Surrogate-model predictions

ML-predicted r2SCAN+rVV10 run on GaP(100)/InGaP2(001) [zincblende (100)] stack finished: ideal work of separation = 2.21 J m-2
ML-predicted r2SCAN+rVV10 run on Zr(0001) on top of TiO2(101) (anatase structure) (remark: this method failed a lab check: a work of adhesion's change between two substrates) finished: ideal work of separation = 2.72 J m-2
ML-predicted r2SCAN+rVV10 run on K(110)/rhombohedral LaAlO3(11-20) stack (remark: this method failed a lab check: work of separation) finished: ideal work of separation = 0.58 J m-2
ML-predicted r2SCAN+rVV10 run on CuAl(11-2)/BaBiO3(111) stack (remark: this method failed a lab check: work of separation) finished: ideal work of separation = 2.84 J m-2
ML-predicted r2SCAN+rVV10 run on ZrW2(111)/Zr2Si(001) stack finished: ideal work of separation = 4.72 J m-2
ML-predicted r2SCAN+rVV10 run on Pm-3n Nb3Au(111) on P-3m1 MgI2(0001) (remark: this method failed a lab check: work of separation) finished: ideal work of separation = 0.67 J m-2
ML-predicted r2SCAN+rVV10 run on V3B2(110)/SrMg2Sb2(0001) stack (remark: this method failed a lab check: work of separation) finished: ideal work of separation = 2.13 J m-2
ML-predicted r2SCAN+rVV10 run on WO3(001)/cubic SrZrO3(100) stack finished: ideal work of separation = 0.5 J m-2
ML-predicted r2SCAN+rVV10 run on Mo3Si(111)/BaF2(111) stack (remark: this method failed a lab check: work of separation) finished: ideal work of separation = 0.84 J m-2
ML-predicted r2SCAN+rVV10 run on TiN(100)/Tc(0001) stack finished: ideal work of separation = 2.9 J m-2
ML-predicted r2SCAN+rVV10 run on Re(0001) on top of MoN(10−11) (δ-MoN structure) (remark: this method has passed no lab check, and failed one on pairs that react) finished: ideal work of separation = 4.7 J m-2
ML-predicted r2SCAN+rVV10 run on ScPd3(100)/YSb(100) stack finished: ideal work of separation = 2.34 J m-2
ML-predicted r2SCAN+rVV10 run on P6/mmm TaB2(10-11) on R3m KBrO3(11-20) (remark: this method failed a lab check: work of separation) finished: ideal work of separation = 2.68 J m-2
ML-predicted r2SCAN+rVV10 run on P63/mmc Ti3SiC2(10-12) on I41/amd Mo2N(001) finished: ideal work of separation = 3.89 J m-2
ML-predicted r2SCAN+rVV10 run on LiPb(11-20)/NbAs(001) stack finished: ideal work of separation = 2.28 J m-2
ML-predicted r2SCAN+rVV10 run on CaF2(110)/DyNiSb(110) stack finished: ideal work of separation = 0.83 J m-2